Machine-learning estimates.

When interstitial H in Si2ON2 (space group Cmc21) is calculated with an ML model of the study of a defect (r²SCAN, against HSE06's band edges, with one trapped carrier's self-interaction removed) (remark: further charges may be stable), the defect formation energy at mid-gap under the most favorable growth conditions is 2.10 eV. We ran an ML model of a dielectric-dependent hybrid with spin–orbit coupling on the SrHfO3–KNbO3 heterointerface, (001) orientation, at the in-plane lattice constant of BiInO3 (remark: this method failed a lab check) and found that its conduction-band edge of KNbO3 above that of SrHfO3 is -3.06 eV. We ran ML-r²SCAN+U on the (31-1) surface of Sr5CoO6 (space group C2/m) (from the bulk band edges) and found that its ionization potential (IP) is 3.66 eV. When a dilute Cu solute in Ir (space group Fm-3m) is calculated with ML-r²SCAN, the solution enthalpy referenced to the pure solute element is 0.48 eV. We ran ML-r²SCAN+rVV10 with HSE06 band edges on the Tm(0001)/Bi2TeO5(100) contact (remark: this method failed a lab check; 4f levels left out) and found that its Schottky barrier to the conduction band is 0.93 eV. When Rh5Sn (space group C2/m) is calculated with ML-r²SCAN, the ΔHf is -0.14 eV/atom. When BaCa2P2 (space group P-3m1) is calculated with ML-r²SCAN and r²SCAN+rVV10, the ε(0) is 13.5. We ran ML-r²SCAN on CoNb on amorphous HfO2 (remark: a learned potential made the glass) and found that its unrelaxed W_sep is 2.90 J m-2. When Ca20Sb22Te58 glass (at.%) is calculated with ML-r²SCAN+rVV10 (remark: a learned potential made the glass), the mass density ρm is 5.19 g/cc. We ran ML-r²SCAN on Ca4MgO5(001) surface (space group I4) and found that its surface energy γ is 0.78 J m-2. We ran ML-r²SCAN+rVV10 on Si4H6LaFO6(11-1) surface (space group C2/m) (from the bulk band edges) and found that its ionization potential (IP) is 7.58 eV. We ran ML-r²SCAN+rVV10 on Cd9Zn11Te16S4 (space group I-4) and found that its modulus of elasticity in shear is 19.7 GPa. When Ge20Si5Se75 glass (at.%) is calculated with ML-r²SCAN+D3 (remark: a learned potential made the glass), the form. energy is -0.16 eV/atom. When Ta incorporated on the O sublattice in tribarium silicate (space group I4/mcm) is calculated with ML-r²SCAN with HSE06 band edges (remark: further charges may be stable), the trap level Et − Ev (-1/0) is 3.22 eV. When CaOs2Ge2 (space group I4/mmm) is calculated with ML-r²SCAN, the modulus of elasticity in shear is 57 GPa. When amorphous Mo56B24Co15Zr5 is calculated with ML-r²SCAN (remark: a learned potential made the glass), the mass density ρm is 8.89 g/cc. When Pd in Al at 850 K is calculated with ML-r²SCAN, the ΔG_seg at grain boundaries is -0.37 eV. When Sr(ClO3)2·H2O (space group C2/c) is calculated with ML-r²SCAN, the average electron effective mass is 2.48 mₑ. We ran ML-r²SCAN on Gd5Y11In7Fe7O45 (space group Pnma) and found that its modulus of elasticity in shear is 79 GPa. When Cr(110) on Pd2Si(0001) (Fe2P structure) is calculated with ML-r²SCAN+rVV10 (remark: this method failed a lab check), the work of separation is 3.40 J m-2. When FeMoN2(10-14) surface (space group P63/mmc) is calculated with ML-r²SCAN, the E_vac − EF is 4.10 eV. We ran ML-r²SCAN+rVV10 on the Mn(SH)2 bilayer (remark: this method failed a lab check) and found that its work of separation is 0.360 J m-2. When Au2Pd6As (space group C2/m) is calculated with ML-r²SCAN, the plasma energy is 4.26 eV. We ran ML-r²SCAN on Lu3Te13V14 (space group Pm-3m) and found that its predicted electronic band gap is 0.00 eV.